Rough figures, taken from calculations and perturbed at random.

The approximate r²SCAN segregation energy per defect for a Σ3(112) grain boundary in Mo with S at both interstitial site 2 and the roomy substitutional site (3-fold supercell) is -1.0 eV.
This section concerns P-4m2 AlInAs2(100) [zincblende (110)] on P21/m TiS3(001), whose work of separation in approximate r²SCAN+rVV10 is about 0.52 J/m².
What does approximate r²SCAN give for the free energy of segregation to grain boundaries of Al in the Rh matrix (T = 500 K)? about 0.16 eV.
In approximate r²SCAN (Ansatz, on VASP's structure, k points: 4), the shift of the electron barrier associated with Ga_Si at the a-Ti<sub>0.33</sub>Si<sub>0.67</sub>/Si contact (sample 4, plane 1, site 3, neighbours: 1 Ti, 3 Si) is 0.2 eV.
In the approximate r²SCAN description of P incorporated on Ge or Si sites at the boundary between the Ge layer and the underlying Si(001) (1.69·10¹⁴ at./cm²), the energy relative to the main interface site (in place of Si, in the sixth atomic layer of Si) is 0.0 eV.
